Approximate values: calculated results with some random noise added.

When the tetragonal tribarium silicate (001)/tetragonal Ba4Sb2O(001) heterojunction is treated with approximate r2SCAN+rVV10 with HSE06 band edges, the valence offset (film less substrate) is about -1.30 eV.
With exchange and correlation described by approximate r2SCAN+rVV10 with HSE06 band edges, the conduction offset (film less substrate) for the rhombohedral Bi2Te2S(0001)/orthorhombic CsS(101) heterojunction is about -3.3 eV.
If you need the hole barrier from the lower sheet into the upper for a bilayer with lanthanum oxychloride on top of zirconium trisulfide (remark: this method failed a lab check: barrier for holes), approximate r2SCAN+rVV10 with HSE06 band edges gives about 1.26 eV.
[approximate DFT-r2SCAN] The activation energy of diffusion for vacancy-assisted diffusion of substitutional Co on Ni sites in Ni is 3.2 eV.
The approximate HSE06+SOC number for the hole barrier from the first layer into the second of In0.4375Al0.125Ga0.4375As/AlAs0.9375Sb0.0625, pseudomorphic on AlAs0.6875Sb0.3125(001) is about 0.5 eV.
Going by approximate DFT-r2SCAN, the transition level above valence band (0/-2) for a nearest-neighbor As(Si)–N(O) pair in low quartz (SiO2) (remark: the host may rearrange around As_Si–N_O(-2)) should be about 4.56 eV.
